Output of a DFT surrogate for real and hypothetical materials:

ML-r²SCAN+rVV10 with HSE06 band edges gives a Rb interstitial (Rb_i) in Rb8Tm7ScO16 (C2221) (remark: further charges may be stable; 4f levels left out) a (+1/0) level relative to the valence band maximum of 4.50 eV.
ML-DD-RSH-CAM gives an O-site vacancy (V_O) in Bi2As2O5S (P-6m2) (remark: further charges may be stable) a (+1/0) level relative to the valence band maximum of 1.65 eV.
ML-hybrid DFT (HSE06) gives a Ta-on-Ga antisite defect (Ta_Ga) in Ba2GaTaO6 (Fm-3m) (remark: further charges may be stable) a (+1/0) level relative to the valence band maximum of 4.59 eV.
ML-r²SCAN+rVV10 with HSE06 band edges predicts that a S-on-As antisite defect (S_As) in MgInAsS (R3m) (remark: further charges may be stable) has a (+1/0) level relative to the valence band maximum of 1.29 eV.
ML-hybrid DFT (HSE06) gives a Mg-on-Bi antisite defect (Mg_Bi) in MgBi2O4 (Fd-3m) (remark: further charges may be stable) a (+1/0) level relative to the valence band maximum of 0.46 eV.
ML-hybrid DFT (HSE06) gives a S-on-Mn antisite defect (S_Mn) in Bi3MnS6 (P21/m) (remark: further charges may be stable) a (+1/0) level relative to the valence band maximum of 0.53 eV.
ML-r²SCAN with HSE06 band edges predicts that an O-site vacancy (V_O) in NiMg(CO3)2 (R-3) (remark: further charges may be stable) has a (+1/0) level relative to the valence band maximum of 2.33 eV.
ML-r²SCAN+rVV10 with HSE06 band edges predicts that a Ni-for-Ge substitution (Ni_Ge) in GeSiS3 (P21/c) (remark: further charges may be stable) has a (+1/0) level relative to the valence band maximum of 0.20 eV.
ML-r²SCAN with HSE06 band edges predicts that a Ge-for-B substitution (Ge_B) in triclinic dimagnesium diborate (remark: further charges may be stable) has a (+1/0) level relative to the valence band maximum of 3.55 eV.
ML-hybrid DFT (HSE06) gives a H interstitial (H_i) in Au2(S2O5)(SO3)2 (C2/c) (remark: further charges may be stable) a (+1/0) level relative to the valence band maximum of 1.74 eV.
ML-r²SCAN with HSE06 band edges predicts that a Se-for-As substitution (Se_As) in SrAgAsO4 (Cmcm) (remark: further charges may be stable) has a (+1/0) level relative to the valence band maximum of 2.57 eV.
ML-DD-RSH-CAM gives a F-for-O substitution (F_O) in Pb3GeO5 (P21) (remark: further charges may be stable) a (+1/0) level relative to the valence band maximum of 3.77 eV.
ML-PBE0 predicts that a Zr-for-La substitution (Zr_La) in lanthanum(III) oxide (P-3m1) (remark: further charges may be stable) has a (+1/0) level relative to the valence band maximum of 5.04 eV.
ML-hybrid DFT (HSE06) gives Sn vacancy in ZnSnAsP (I212121) (remark: further charges may be stable) a (+1/0) level relative to the valence band maximum of 0.17 eV.
ML-r²SCAN with HSE06 band edges gives a P-on-Al antisite defect (P_Al) in ordered Ga0.75Al0.25P (P-43m) (remark: further charges may be stable) a (+1/0) level relative to the valence band maximum of 1.45 eV.
ML-r²SCAN with HSE06 band edges gives a Pd interstitial (Pd_i) in Y8PdIn7O24 (P-1) (remark: further charges may be stable) a (+1/0) level relative to the valence band maximum of 1.81 eV.
ML-hybrid DFT (HSE06) predicts that a S-for-P substitution (S_P) in CaCuP (P63/mmc) (remark: further charges may be stable) has a (+1/0) level relative to the valence band maximum of 0.40 eV.
ML-hybrid DFT (HSE06) gives Sb on Sn's site in Cu2MgSnTe4 (I-42m) (remark: further charges may be stable) a (+1/0) level relative to the valence band maximum of 0.45 eV.
ML-r²SCAN with HSE06 band edges gives a H interstitial (H_i) in AcVO4 (Cmcm) (remark: further charges may be stable) a (+1/0) level relative to the valence band maximum of 3.61 eV.
ML-r²SCAN+rVV10 with HSE06 band edges predicts that a Ni-for-Cd substitution (Ni_Cd) in cadmium(II) sulfide (P63mc) (remark: further charges may be stable) has a (+1/0) level relative to the valence band maximum of 0.39 eV.
ML-hybrid DFT (HSE06) gives a N-for-O substitution (N_O) in Ba2ScTaO6 (Fm-3m) (remark: further charges may be stable) a (+1/0) level relative to the valence band maximum of 1.42 eV.
ML-r²SCAN+rVV10 with HSE06 band edges gives Ag on Nb's site in Cs2AgNbS4 (Fddd) (remark: further charges may be stable) a (+1/0) level relative to the valence band maximum of 0.50 eV.
ML-hybrid DFT (HSE06) gives a F-site vacancy (V_F) in SrAg2CuF6 (P21/c) (remark: further charges may be stable) a (+1/0) level relative to the valence band maximum of 2.31 eV.
ML-DD-RSH-CAM predicts that a P-site vacancy (V_P) in BaAs2P (C2) (remark: further charges may be stable) has a (+1/0) level relative to the valence band maximum of 0.64 eV.